Estimates, from a fitted model

ML-estimated specific resistance [μΩ cm]
Tc2Sb: 114
Cu2AlC: 25.9
CrAs2: 156
LuTi2Al4: 40.3
Ag(NiSe)2: 91
Ga6Ge: 23.2
Tb0.75Zr0.25PtGe: 133
Fe0.8Zr0.2Co2Se4: 378